Task: estimate the ML-r²SCAN result for SrLaMgPd$_3$ intermetallic (#65).
Answer: abs. cross section per particle volume (small sphere in water, 700–1350 nm) 6.98 μm²/μm³

Task: estimate the ML-r²SCAN result for Ra$_4$Pt$_3$Mn intermetallic (#25).
Answer: abs. cross section per particle volume (small sphere in water, 700–1350 nm) 7.16 μm²/μm³

Task: estimate the ML-r²SCAN result for Hf$_2$PdPt$_3$ intermetallic (#187).
Answer: abs. cross section per particle volume (small sphere in water, 700–1350 nm) 4.83 μm²/μm³

Q: What does ML-r²SCAN give for HfNi$_5$Ga$_2$ intermetallic (#164)?
A: The abs. cross section per particle volume (small sphere in water, 700–1350 nm) is 5.08 μm²/μm³.

Task: estimate the ML-r2SCAN+rVV10 result for As5 Sr6 Te1 (#128).
Answer: abs. cross section per particle volume (small sphere in water, 700–1350 nm) 9.0 μm²/μm³

Task: estimate the ML-r²SCAN result for Zn2Pt9Cu (P4/mmm).
Answer: abs. cross section per particle volume (small sphere in water, 700–1350 nm) 2.88 μm²/μm³

Task: estimate the ML-r²SCAN result for Sr3AlIn6Ag9 (Pmn21).
Answer: abs. cross section per particle volume (small sphere in water, 700–1350 nm) 4.08 μm²/μm³

Task: estimate the ML-r²SCAN result for AgSr$_5$Sn$_6$ intermetallic (#12).
Answer: abs. cross section per particle volume (small sphere in water, 700–1350 nm) 5.80 μm²/μm³

Q: What does ML-r²SCAN give for Be$_6$RhCu$_2$ intermetallic (#71)?
A: The abs. cross section per particle volume (small sphere in water, 700–1350 nm) is 4.77 μm²/μm³.

Q: What does ML-r²SCAN give for Lu2MnZn17Au5 (P21/m)?
A: The abs. cross section per particle volume (small sphere in water, 700–1350 nm) is 3.46 μm²/μm³.

Q: What does ML-r²SCAN give for Sc4AgS3 (P63/mmc)?
A: The abs. cross section per particle volume (small sphere in water, 700–1350 nm) is 6.84 μm²/μm³.

Q: What does ML-r²SCAN give for As5 Pd2 Ta8 Y5 (#97)?
A: The abs. cross section per particle volume (small sphere in water, 700–1350 nm) is 5.73 μm²/μm³.

Q: What does ML-r²SCAN give for CaCu$_3$Zn intermetallic (#107)?
A: The abs. cross section per particle volume (small sphere in water, 700–1350 nm) is 2.85 μm²/μm³.

Q: What does ML-r²SCAN give for Mg$_2$Ir$_3$PtGa$_4$ intermetallic (#115)?
A: The abs. cross section per particle volume (small sphere in water, 700–1350 nm) is 4.54 μm²/μm³.

Task: estimate the ML-r²SCAN result for B2 Mn2 Ru5 Sc5 W2 (#132).
Answer: abs. cross section per particle volume (small sphere in water, 700–1350 nm) 4.19 μm²/μm³

Q: What does ML-r²SCAN give for Nb$_3$Mo$_2$Rh intermetallic (#65)?
A: The abs. cross section per particle volume (small sphere in water, 700–1350 nm) is 2.55 μm²/μm³.

Task: estimate the ML-r²SCAN result for Ba$_3$FeNi$_7$As$_{12}$ (barium iron nickel arsenide) (#38).
Answer: abs. cross section per particle volume (small sphere in water, 700–1350 nm) 5.62 μm²/μm³

Q: What does ML-r²SCAN give for Mg$_7$Zr$_{21}$Al$_8$Sn$_8$ intermetallic (#12)?
A: The abs. cross section per particle volume (small sphere in water, 700–1350 nm) is 4.91 μm²/μm³.

Task: estimate the ML-r²SCAN result for Ga3 Hg2 Mo2 Y1 Zn9 (#119).
Answer: abs. cross section per particle volume (small sphere in water, 700–1350 nm) 4.35 μm²/μm³

Q: What does ML-r²SCAN give for TbNi7AgIr (Pbcn)?
A: The abs. cross section per particle volume (small sphere in water, 700–1350 nm) is 3.87 μm²/μm³.

Q: What does ML-r²SCAN give for Ti$_5$W$_4$Ni intermetallic (#123)?
A: The abs. cross section per particle volume (small sphere in water, 700–1350 nm) is 4.34 μm²/μm³.

Q: What does ML-r²SCAN give for YCu$_4$Si$_2$ (yttrium copper silicide) (#65)?
A: The abs. cross section per particle volume (small sphere in water, 700–1350 nm) is 6.28 μm²/μm³.

Q: What does ML-r²SCAN give for Sr$_2$Zn$_5$S$_3$ (strontium zinc sulfide) (#72)?
A: The abs. cross section per particle volume (small sphere in water, 700–1350 nm) is 8.08 μm²/μm³.

Q: What does ML-r²SCAN give for Pu3Se8 (R-3)?
A: The abs. cross section per particle volume (small sphere in water, 700–1350 nm) is 7.07 μm²/μm³.